Learned estimates of DFT results for possibly hypothetical materials (not first-principles results).

Cs2TeCl9 (space group C2/m) / ML-r²SCAN+rVV10 / hole mass: 6.5 m_e
Rb2CaThS4 (space group P2/m) / ML-r²SCAN+rVV10 / hole mass: 1.42 m_e
Rb2NaSbCl6 (space group No. 225) / ML-r²SCAN+rVV10 / hole mass: 1.99 m_e
K2TbBr2F4 (space group No. 12) / ML-r²SCAN+U / hole mass: 3.9 m_e
Sr3SnSe4 (space group Pmm2) / ML-r²SCAN+rVV10 / hole mass: 0.274 m_e
C7H16Br2O4S (space group P-1) / ML-r²SCAN+rVV10 / hole mass: 10.6 m_e
Sr2LuRuO6 (space group No. 225) / ML-r2SCAN meta-GGA / hole mass: 2.13 m_e
Ag2In2TeSe3 (space group No. 215) / ML-r²SCAN+rVV10 / hole mass: 0.60 m_e
Ra3Se2O4 (space group No. 15) / ML-r²SCAN+rVV10 / hole mass: 2.26 m_e
NaCa3SiS3 (space group No. 150) / ML-r2SCAN meta-GGA / hole mass: 1.72 m_e
Sr7NiSn8O24 (space group No. 99) / ML-r2SCAN meta-GGA / hole mass: 3.3 m_e
Ac3In2GaF18 (space group No. 225) / ML-r2SCAN meta-GGA / hole mass: 8.2 m_e
Ni2HfO4 (space group No. 62) / ML-r²SCAN+U / hole mass: 3.9 m_e
CaBi2F8 (space group No. 12) / ML-r2SCAN meta-GGA / hole mass: 2.04 m_e
chalcopyrite CdSiSb2 / ML-r2SCAN meta-GGA / hole mass: 0.224 m_e
C17H15InF2N2O2 (space group No. 2) / ML-r²SCAN+rVV10 / hole mass: 9.0 m_e
LaZr2VO8 (space group No. 8) / ML-r2SCAN meta-GGA / hole mass: 3.11 m_e
NaRhO2 (space group No. 92) / ML-r2SCAN meta-GGA / hole mass: 5.4 m_e
C3H3F3NNaO3S (space group Pnma) / ML-r²SCAN+rVV10 / hole mass: 11.9 m_e
La2Ti4O11 (space group P21) / ML-r2SCAN meta-GGA / hole mass: 7.6 m_e
Ga3ScO6 (space group No. 33) / ML-r²SCAN+rVV10, averaged at 300 K / mean hole mass: 7.2 mₑ
CrTiMoO6 (space group No. 102) / ML-r2SCAN meta-GGA / hole mass: 2.53 m_e
CsRb3As4O12 (space group No. 148) / ML-r²SCAN+rVV10 / hole mass: 22.3 m_e
Ti2(PO4)2(SO4) (space group No. 9) / ML-r2SCAN meta-GGA / hole mass: 4.7 m_e
BaAl2Se4 (space group No. 97) / ML-r²SCAN+rVV10 / hole mass: 1.18 m_e
Ca2PrGd2NiSbO11 (space group No. 149) / ML-r2SCAN meta-GGA / hole mass: 3.4 m_e
Rb3TeI4Cl3 (space group P1) / ML-r²SCAN+U+rVV10 / hole mass: 2.56 m_e
ZrMn(CN)3 (space group No. 148) / ML-r2SCAN meta-GGA / hole mass: 2.35 m_e
Sr2Ca2AlGaO9 (space group Cmc21) / ML-r2SCAN meta-GGA / hole mass: 4.3 m_e
RbBeScS3 (space group No. 63) / ML-r2SCAN meta-GGA / hole mass: 0.73 m_e
Bi2Te3 (space group C2/m) / ML-r²SCAN+rVV10 / hole mass: 0.38 m_e
K2Mn(PO4)F (space group P21/c) / ML-r²SCAN+U / hole mass: 16.8 m_e